ErMg(110)/CeCoTe(110) (F-43m) interface
functional: ML-r2SCAN+rVV10
remark: this method failed a lab check
work of separation: 1.90 J/m²

C12H16NiO2S8 in #2
functional: ML-r2SCAN+rVV10
estimated band gap: 0.12 eV